Machine-learning estimates, not calculations

{"compound": "wurtzite BeO", "space_group": "No. 186", "system": "Ni–O complex (Ni_{i}–O_{i})", "method": "surrogate HSE06", "binding energy Eb (EF at midgap, energy cost of separating the pair) [eV]": 1.68}
{"compound": "tetragonal TiSrO3", "system": "Re–vacancy complex (Re_{Sr}–V_{Sr})", "method": "surrogate HSE06", "remark": "shallow levels aren't counted", "(0/1+) donor level below the conduction band [eV]": 1.49}
{"compound": "monoclinic HfO2", "space_group": "P21/c", "system": "Lu on Hf's site next to a vacancy of Hf", "method": "ML-HSE06", "binding energy Eb ((Lu_{Hf}–V_{Hf})[1−] formed from Lu_{Hf}[1−] + V_{Hf}[0], energy cost of separating the pair) [eV]": 0.25}
{"compound": "h-BN", "space_group": "P63/mmc", "system": "As on B's site next to interstitial Cr", "method": "estimated HSE06", "remark": "shallow levels aren't counted", "(2−/1−) double acceptor level above the valence band [eV]": 5.52}
{"compound": "wurtzite GaN", "system": "Cl–Li complex (Cl_{N}–Li_{Ga})", "method": "surrogate HSE06", "remark": "shallow levels aren't counted", "(0/1+) donor level above the valence band [eV]": 0.36}
{"compound": "Ga2O3", "space_group": "C2/m", "system": "Co migration by the interstitial mechanism, β-phase, charge 0", "method": "estimated HSE06", "migration barrier [eV]": 0.06}
{"compound": "YOF", "space_group": "No. 166", "system": "Te_{i} migration, rhombohedral, +6 charge state", "method": "estimated r2SCAN", "migration barrier [eV]": 3.31}
{"compound": "diamond cubic Si", "space_group": "Fd-3m", "system": "In on Si's site next to interstitial Mn", "method": "estimated HSE06", "binding energy Eb (EF at the VBM, energy cost of separating the pair) [eV]": 1.01}
{"compound": "alpha-quartz SiO2", "space_group": "P3221", "system": "Hf on Si's site next to Te on O's site", "method": "ML-predicted HSE06", "binding energy Eb (neutral defects, energy cost of separating the pair) [eV]": 0.44}
{"compound": "hexagonal La2O3", "space_group": "P-3m1", "system": "Sn on La's site next to Zr on La's site", "method": "ML-HSE06", "binding energy Eb ((Sn_{La}–Zr_{La})[4−] formed from Sn_{La}[3−] + Zr_{La}[1−], energy cost of separating the pair) [eV]": 0.34}
{"compound": "HfZrO4", "space_group": "Pc", "system": "Ag on Hf's site next to Fe on Zr's site, an ordered alloy", "method": "surrogate HSE06", "binding energy Eb ((Ag_{Hf}–Fe_{Zr})[2−] formed from Ag_{Hf}[1−] + Fe_{Zr}[1−], energy cost of separating the pair) [eV]": 0.35}
{"compound": "α-Ge", "system": "Au–Cr complex (Au_{Ge}–Cr_{i})", "method": "ML-predicted HSE06", "binding energy Eb (neutral defects, energy cost of separating the pair) [eV]": 1.88}
{"compound": "wurtzite AlN", "space_group": "P63mc", "system": "Mg on Al's site next to interstitial C", "method": "estimated HSE06", "binding energy Eb ((Mg_{Al}–C_{i})[0] formed from Mg_{Al}[1−] + C_{i}[1+], energy cost of separating the pair) [eV]": 1.02}
{"compound": "rutile SnO2", "space_group": "P42/mnm", "system": "Li on Sn's site next to Zn on Sn's site", "method": "surrogate HSE06", "binding energy Eb ((Li_{Sn}–Zn_{Sn})[1−] formed from Li_{Sn}[1−] + Zn_{Sn}[0], energy cost of separating the pair) [eV]": 1.71}
{"compound": "Si2N2O", "space_group": "No. 36", "system": "Te–vacancy pair moving on the N sublattice, orthorhombic, +2 charge state", "method": "ML-predicted r2SCAN", "migration barrier [eV]": 4.4}
{"compound": "zinc-blende GaP", "space_group": "F-43m", "system": "Na on Ga's site next to Zn on Ga's site", "method": "estimated HSE06", "remark": "shallow levels aren't counted", "(1−/0) acceptor level above the valence band [eV]": 0.17}
{"compound": "InGaZnO4", "space_group": "P2/m", "system": "P on In's site next to P on In's site, an ordered alloy", "method": "surrogate HSE06", "binding energy Eb (EF at the VBM, energy cost of separating the pair) [eV]": 0.01}
{"compound": "3C-SiC", "space_group": "F-43m", "system": "B on Si's site next to Be on Si's site", "method": "ML-HSE06", "binding energy Eb (neutral defects, energy cost of separating the pair) [eV]": 0.63}
{"compound": "zincite (ZnO)", "system": "Be–Li complex (Be_{i}–Li_{i})", "method": "estimated HSE06", "remark": "shallow levels aren't counted", "(1+/3+) transition level above the valence band [eV]": 2.35}
{"compound": "cubic Y2O3", "space_group": "No. 206", "system": "Nb–P complex (Nb_{Y}–P_{Y})", "method": "ML-estimated HSE06", "binding energy Eb (EF at midgap, energy cost of separating the pair) [eV]": -0.12}
{"compound": "zinc-blende SiGe", "system": "Co–Li complex (Co_{i}–Li_{i}), an ordered alloy", "method": "ML-estimated HSE06", "binding energy Eb ((Co_{i}–Li_{i})[1+] formed from Co_{i}[0] + Li_{i}[1+], energy cost of separating the pair) [eV]": 0.16}
{"compound": "monoclinic ZrO2", "space_group": "No. 14", "system": "Sb–Sc complex (Sb_{Zr}–Sc_{Zr})", "method": "estimated HSE06", "binding energy Eb ((Sb_{Zr}–Sc_{Zr})[2−] formed from Sb_{Zr}[1−] + Sc_{Zr}[1−], energy cost of separating the pair) [eV]": -0.07}
{"compound": "α-SnO", "system": "Ga–La complex (Ga_{Sn}–La_{Sn})", "method": "estimated HSE06", "remark": "shallow levels aren't counted", "(2−/0) transition level above the valence band [eV]": 0.6}
{"compound": "anatase TiO2", "space_group": "No. 141", "system": "Hf–S complex (Hf_{Ti}–S_{O})", "method": "ML-HSE06", "binding energy Eb ((Hf_{Ti}–S_{O})[0] formed from Hf_{Ti}[0] + S_{O}[0], energy cost of separating the pair) [eV]": -0.23}
{"compound": "zinc-blende ZnS", "space_group": "No. 216", "system": "Li–K complex (Li_{Zn}–K_{i})", "method": "ML-estimated HSE06", "binding energy Eb (neutral defects, energy cost of separating the pair) [eV]": 4.13}
{"compound": "bixbyite In2O3", "space_group": "Ia-3", "system": "Ga on In's site next to a vacancy of In", "method": "surrogate HSE06", "binding energy Eb ((Ga_{In}–V_{In})[2+] formed from Ga_{In}[0] + V_{In}[2+], energy cost of separating the pair) [eV]": 0.45}
{"compound": "alpha-Al2O3", "space_group": "No. 167", "system": "vacancy–vacancy complex (V_{Al}–V_{Al})", "method": "estimated HSE06", "remark": "shallow levels aren't counted", "(4−/3−) transition level above the valence band [eV]": 2.39}
{"compound": "titanium nitride TiN", "space_group": "No. 225", "system": "La–vacancy pair moving on the N sublattice, rock-salt", "method": "surrogate r2SCAN", "migration barrier [eV]": 3.91}
{"compound": "HfSiO4", "space_group": "I41/amd", "system": "F on O's site next to Fe on Hf's site", "method": "ML-estimated HSE06", "remark": "shallow levels aren't counted", "(3−/1−) transition level above the valence band [eV]": 6.31}
{"compound": "gallium arsenide GaAs", "space_group": "No. 216", "system": "Bi_{i} migration, zinc-blende, +3 charge state", "method": "ML-predicted r2SCAN", "migration barrier [eV]": 1.43}
{"compound": "2H-WSe2", "system": "P–P complex (P_{Se}–P_{W})", "method": "surrogate HSE06", "binding energy Eb ((P_{Se}–P_{W})[0] formed from P_{Se}[1−] + P_{W}[1+], energy cost of separating the pair) [eV]": 0.79}
{"compound": "2H-WS2", "space_group": "No. 194", "system": "Ge–S complex (Ge_{W}–S_{i})", "method": "ML-predicted HSE06", "binding energy Eb (neutral defects, energy cost of separating the pair) [eV]": 0.36}